Machine-learning estimates, not calculations

compound & symmetry & case & method & remark & result \\
\hline
theta-Al2O3 & C2/m & C in place of one O atom paired with a Nb_Al substitution & ML-HSE06 & shallow levels aren't counted & E(+4/+2) − E_VBM 1.3 eV \\
3C-SiC & F-43m & complex of S replacing a C atom and an extra, interstitial H atom & ML-HSE06 & shallow levels aren't counted & position of the +3/+1 level above the VBM 0.58 eV \\
orthorhombic Si2N2O & - & As-on-N substitution with a single Si interstitial as its nearest neighbour & surrogate HSE06 & shallow levels aren't counted & transition level above valence band (+2/+1) 3.02 eV \\
c-In2O3 & - & Be on In's site next to N on O's site & ML-predicted HSE06 & shallow levels aren't counted & transition level above valence band (+2/+1) 2.01 eV \\
rutile GeO2 & - & Ga_Ge-F_i complex & estimated HSE06 & shallow levels aren't counted & ε(0/-1) referenced to the valence band edge 0.91 eV \\
monoclinic HfO2 & - & Be interstitial paired with substitutional Be on the Hf site at nearest-neighbour distance & estimated HSE06 & shallow levels aren't counted & transition level above valence band (+2/0) 0.78 eV \\
monoclinic ZrO2 & - & extra, interstitial Fe atom beside a Ba_Zr substitution & ML-estimated HSE06 & shallow levels aren't counted & transition level above valence band (+1/0) 2.15 eV \\
bulk hexagonal BN & - & Al_B-Ta_B complex & ML-estimated HSE06 & shallow levels aren't counted & thermodynamic 0/-1 level above the valence band 4.63 eV \\
beta-Si3N4 & P63/m & nearest-neighbour pair of substitutional Br on the N site and Ti substituting for Si & ML-predicted HSE06 & shallow levels aren't counted & thermodynamic +2/+1 level above the valence band 2.29 eV \\
B1 MgO & - & Cu interstitial beside Hf substituting for Mg & ML-HSE06 & shallow levels aren't counted & +1/0 level relative to the VBM 5.7 eV \\
rhombohedral LaAlO3 & - & Mg on Al's site next to interstitial Mn & estimated HSE06 & shallow levels aren't counted & ε(+2/+1) above the valence band maximum 1.96 eV \\
cubic BAs & F-43m & Ta on B's site next to interstitial H & estimated HSE06 & shallow levels aren't counted & thermodynamic charge transition level (+1/0) from the valence band 1.23 eV \\